crystal  space group  system  method  result
Mg5O2(PO4)2  P-1  300 K  ML-r2SCAN  50% thermal conductivity accumulation frequency 82.3 1/cm
Ca6CrAs6NO24  P-1  -  ML-HSEsol  cell volume per atom 13.0 A^3/atom
ZrSn2Ge2S5O5  P-1  -  ML-r2SCAN  cohesion energy 4.70 eV/atom
Si7Sn8MoBr12Cl36  Fmmm  -  ML-r²SCAN0  μ0M 0.009 T